Learned estimates of DFT results for possibly hypothetical materials (not calculations)

According to ML-r2SCAN+U, monoclinic SrBiFeTiO6 (space group No. 4) has a DOS-weighted average phonon frequency ωav of 313 1/cm.

At the ML-r2SCAN level, rhombohedral Ti4TaC5 (space group No. 166) shows a luminous transmittance T_lum for a 10 nm thin film of 25.6 %.

At the ML-r2SCAN level, tetragonal SrNi7B3 (space group No. 141) shows a universal anisotropy index (5G_V/GR + KV/KR − 6) of 0.212.

According to ML-r2SCAN+rVV10, hexagonal zirconium(IV) carbonate (space group No. 194) has a magnetic moment of 0.000 μ_B/atom.

At the ML-r2SCAN level, hexagonal Os3Ir (space group No. 194) shows a transport spin polarization Pt of 11 %.

According to ML-r2SCAN+U, rhombohedral Sr5O3 (space group No. 166) has a lateral contraction ratio ν of 0.320.

According to ML-r2SCAN shifted to the HSE06 gap, rhombohedral YRuH6 (space group No. 166) has a zero-frequency electronic birefringence Δn(0) of 0.121.

According to ML-r2SCAN+rVV10 shifted to the HSE06 gap, triclinic BaSrH9N5O7 (space group No. 2) has a direct absorption onset at α = 1 μm⁻¹ of 5.12 eV.

At the ML-r2SCAN+rVV10 level, orthorhombic BeSiN2(010)/cubic CdSe(110) shows a shortest interatomic distance across the interface of 2.21 Å.

At the ML-r2SCAN + spin-orbit coupling level, tetragonal Sr4CaMgAs2N2 (space group No. 99) shows a coefficient α of the linear-in-k spin splitting in the conduction band of 0.0773 eV Å.

At the ML-r2SCAN+rVV10 level, tetragonal La4SbSe3 (space group No. 139) shows a DOS at EF of 0.517 per eV per atom.

According to ML-r2SCAN, tetragonal HfSnO4 (space group No. 109) has a polaronic hole mass of 3.41 m0.

According to ML-r2SCAN+U, monoclinic LiCaPuO5 (space group No. 15) has an atomic volume of 14.0 Å3/atom.

At the ML-r2SCAN level, orthorhombic BaNiGa4 (space group No. 51) shows an absorption cross section per unit volume of a small sphere in water from 700 to 1350 nm of 4.96 μm²/μm³.

At the ML-r2SCAN level, Ca2ZnGa3Al4 (space group P-4m2) shows an elastic tensor component C12 of 45 GPa.

According to ML-HSE06, Zr on Sc's site in AgScO2 (space group R-3m) (remark: further charges may be stable) has a transition level ε(0/+) measured down from the CBM of 0.22 eV.